Estimated by a model fitted to DFT

* CaCd2Sb2 (01-11) on a Mg3Sb2 (10-11) substrate: estimated r²SCAN+rVV10 work of separation W_sep 0.6 J m-2
* I4/mcm Cr5B3(101) on Pna21 CdP2(110): estimated r²SCAN+rVV10 (remark: this method failed a lab check: work of separation) work of separation W_sep 3.1 J m-2